These calculated values have been blurred a little, so none is exact.

For GaAs/Al0.5625Ga0.4375As0.625P0.375 on GaAs(001), approximate HSE06+SOC gives the valence band offset (GaAs relative to Al0.5625Ga0.4375As0.625P0.375) as 0.6 eV.
Note on migration of the W interstitial in tetragonal InGaAs2 (P-4m2, ordered zinc-blende, q=+2, unpaired electrons: 2) (remark: The search reached its limit of time before it had tried every likely hop, so a lower path is likelier than usual; If the spin changes on the way, to 4 unpaired electrons, the barrier in HSE06 could be as low as 0.90 eV): activation barrier for 3D migration (upper bound) with approximate r2SCAN is about 1.62 eV.
Within approximate r²SCAN+rVV10 with HSE06 band edges, the conduction band offset (YAlO3 relative to HfO2) for Pnma YAlO3(100) on Pca21 HfO2(110) comes to 0.61 eV.
For reference, the approximate HSE06+SOC segregation energy relative to the bulk for carbon incorporated in the film on the silicon site surrounded by 4 titanium and 4 silicon atoms (site 2) in sample 3 of silicon contacted with amorphous Ti0.50Si0.50 is -0.46 eV.
With the approximate r²SCAN with HSE06 band edges functional, the hole injection barrier for VCoSi on AlN(10-10) (remark: this method failed its lab check) works out to 2.7 eV.
As for Zn in place of Ge or Si at the interface of Si0.5Ge0.5 on Si(110) (1.19×10¹⁴ per cm²) (remark: the alloy is an ordered stand-in), the energy of segregation to the interface from within Si0.5Ge0.5 with approximate HSE06 comes out at 0.1 eV.
In the approximate r2SCAN description of substitutional N on Ge or Si sites at the Si0.75Ge0.25/Si(001) interface (1.69×10¹⁴ per cm²) (remark: another sort of site lies lower; the alloy is an ordered stand-in; a nearly equal site gives another shift), the energy of segregation to the interface from within Si0.75Ge0.25 is -0.05 eV.
